| crystal | symmetry | case | method | remark | result |
|---|---|---|---|---|---|
| LaOs$_2$ | Fd$\bar{3}$m | - | ML-DFT-r2SCAN | - | optical reflectivity R at 450 nm 58.9 % |
| Li6Ac2O5(O2) | P-1 | - | ML-DFT-r2SCAN | - | DOS-weighted average phonon frequency ω$_{av}$ 338 cm^-1 |
| Fe5As3Te3 | Pmm2 | - | ML-r2SCAN+rVV10 | - | Debye temperature (Θ$_D$) 254 K |
| Zr$_8$C$_2$N$_3$ | C2/m | - | ML-DFT-r2SCAN | - | ε$_2$ at 5 eV excluding the intraband (Drude) term 8.07 |
| Hf12InFe3Sn2 | P-421m | - | ML-DFT-r2SCAN | - | unsigned degree of spin polarisation at E$_F$ 0.9 % |
| Y$_{10}$Sc$_6$Tc$_3$Pt$_{36}$ | Im$\bar{3}$ | - | ML-DFT-r2SCAN | - | transverse sound velocity 2.15 km s⁻¹ |
| Ca$_3$Sc$_7$Cu$_2$Pd$_2$Au | R$\bar{3}$m | - | ML-DFT-r2SCAN | - | compressional wave velocity 4.39 km s⁻¹ |
| Sr$_2$BiAuS$_6$ | C2/m | - | ML-DFT-r2SCAN | - | ε$_{ion}$ 9.6 |
| melt-quenched amorphous InSiTe (atomic ratio In:Si:Te = 47:28:25) | - | - | ML-r2SCAN+rVV10 | a learned potential made the glass | average atomic coordination 3.9 |
| OCu$_6$As$_2$ | P4$_2$mc | - | ML-DFT-r2SCAN | - | Debye temperature (Θ$_D$) 267 K |
| B3Ag | Pm-3n | - | ML-DFT-r2SCAN | - | E$_{ZPE}$ 97 meV per atom |
| Sc$_3$PdPt$_2$Au$_3$ | P3m1 | - | ML-DFT-r2SCAN | - | single-crystal elastic constant C13 100 GPa |
| CdTaO$_3$F | P2/m | - | ML-r2SCAN+U+rVV10 | - | predicted smallest valence-to-conduction band separation at the same k-point 4.51 eV |
| Ca$_2$NiVO$_6$ | C2/m | (001) face | ML-DFT-r2SCAN | - | predicted energy gap at the surface 0.29 eV |
| Y$_{12}$Mg$_3$Zn$_3$Cu$_2$Au | P$\bar{3}$m1 | - | ML-DFT-r2SCAN | - | ρλ product along the least favorable axis 32.5 ×10⁻¹⁶ Ω m² |
| Mn2Ni3Ga | C2/m | - | ML-DFT-r2SCAN | - | compressional wave velocity 5.62 km s⁻¹ |
| Li$_3$Ti$_2$ON$_3$ | Pnma | - | ML-DFT-r2SCAN | - | E$_{coh}$ 5.15 eV atom⁻¹ |
| Ag7Ga2Al2 | Imm2 | - | ML-DFT-r2SCAN | - | CIE L* 85.9 |
| MgZnSb$_4$ | F222 | calculated at 300 K | ML-DFT-r2SCAN | - | median phonon lifetime (heat-carrying modes) 40.8 ps |
| U$_4$Pa$_3$Fe$_4$AsO$_4$ | P2$_1$/c | - | ML-DFT-r2SCAN | - | Debye temperature (Θ$_D$) 280 K |
| YSiAs$_3$ | Pna2$_1$ | - | ML-DFT-r2SCAN | - | spacing of the two lowest CBs 0.03 eV |
| NaMgF$_3$(010)/KPrTe$_2$(10$\bar{1}$4) | - | - | ML-r2SCAN+rVV10 | - | closest atomic contact across the interface 2.43 Å |
| La3CoIn | R-3c | - | ML-DFT-r2SCAN | - | ε$_2$ at 1.5 eV excluding the intraband (Drude) term 22.3 |
| KInGeTe4 | I-4 | - | ML-DFT-HSE06 | - | predicted smallest direct gap including spin–orbit coupling (SOC) 1.70 eV |